Predictions of a model fitted to DFT for materials that may not exist (not first-principles results).

With ML-r²SCAN with HSE06 band edges, we obtain for VNi3 on AlN(10-10) (remark: this method failed a lab check) a Schottky barrier Φn of 2.78 eV.